Machine-learning estimates.

With ML-r2SCAN with hybrid band edges, we obtain for amorphous Ca0.6Al0.4O1.2 on GaN (remark: a learned potential made the glass; this method failed a lab check) an electron barrier height of 1.7 eV.